Q: What does ML-r2SCAN give for Ta2Ni on Si(001)?
A: The interface energy is 0.17 J/m².

Q: What does ML-r2SCAN give for O-terminated diamond(100) contacted by ScB12?
A: The interface energy is -3.61 J/m².

Q: What does ML-r2SCAN give for Cd2SeTe(110) contacted by V3Ge?
A: The interface energy is 1.09 J/m².

Q: What does ML-r2SCAN give for 3C-SiC(110) contacted by YIr2?
A: The interface energy is 1.90 J/m².

Q: What does ML-r2SCAN give for Si(110) contacted by ScNi2Ga, with interfacial In?
A: The interface energy is 0.18 J/m².

Q: What does ML-r2SCAN give for GdB2 on N-terminated diamond(001)?
A: The interface energy is 1.84 J/m².

Q: What does ML-r2SCAN give for Pt2Sn3 on CdTe(110)?
A: The interface energy is 0.68 J/m².

Task: estimate the ML-r2SCAN result for InAlAs2(110) contacted by HfNi2Ga.
Answer: interface energy 0.61 J/m²

Task: estimate the ML-r2SCAN result for InGaAs2(110) contacted by Hf2Cu.
Answer: interface energy -0.17 J/m²

Q: What does ML-r2SCAN give for diamond(111) contacted by CaSi?
A: The interface energy is 3.15 J/m².

Q: What does ML-r2SCAN give for diamond(111) contacted by ZrIr2?
A: The interface energy is 3.53 J/m².

Task: estimate the ML-r2SCAN result for BAs(001) contacted by ScCo.
Answer: interface energy 0.19 J/m²

Q: What does ML-r2SCAN give for V3Sn on AlAs(001)?
A: The interface energy is 0.91 J/m².

Task: estimate the ML-r2SCAN result for GaN(0001) contacted by Ti3Pd5.
Answer: interface energy 0.85 J/m²

Q: What does ML-r2SCAN give for 3C-SiC(100) contacted by MgIn?
A: The interface energy is 1.71 J/m².

Q: What does ML-r2SCAN give for GaP(110) contacted by ReSi?
A: The interface energy is 1.48 J/m².

Task: estimate the ML-r2SCAN result for GaAs(110) contacted by SrSi.
Answer: interface energy -0.56 J/m²

Task: estimate the ML-r2SCAN result for PtSn4 on β-Ga2O3(001).
Answer: interface energy 1.16 J/m²

Task: estimate the ML-r2SCAN result for ZnSe(110) contacted by Nb3Sn.
Answer: interface energy 0.76 J/m²

Q: What does ML-r2SCAN give for ZnS(110) contacted by TaIr3?
A: The interface energy is 1.76 J/m².

Task: estimate the ML-r2SCAN result for InP(100) contacted by NiSi2.
Answer: interface energy 0.82 J/m²

Task: estimate the ML-r2SCAN result for TaV2 on InGaP2(001).
Answer: interface energy -0.37 J/m²

Task: estimate the ML-r2SCAN result for Ta2B on GaAs(110).
Answer: interface energy 1.38 J/m²

Q: What does ML-r2SCAN give for GaAs(110) contacted by Pt2Ge?
A: The interface energy is 0.46 J/m².

Task: estimate the ML-r2SCAN result for 4H-SiC(000-1) contacted by Hf2Cu.
Answer: interface energy 0.98 J/m²

Q: What does ML-r2SCAN give for AlSb(110) contacted by Ho?
A: The interface energy is -1.69 J/m².

Task: estimate the ML-r2SCAN result for AlP(110) contacted by Nb3Rh.
Answer: interface energy 0.78 J/m²

Task: estimate the ML-r2SCAN result for H-terminated diamond(100) contacted by LaPd5.
Answer: interface energy 1.11 J/m²

Q: What does ML-r2SCAN give for PtCoO2 on 3C-SiC(110)?
A: The interface energy is -2.01 J/m².

Q: What does ML-r2SCAN give for SiGe(110) contacted by Ti2Cu3?
A: The interface energy is -0.22 J/m².

Q: What does ML-r2SCAN give for AlGaSb2(110) contacted by Nb3Ga2?
A: The interface energy is 1.13 J/m².

Q: What does ML-r2SCAN give for TiAl on CdSe(000-1)?
A: The interface energy is -0.03 J/m².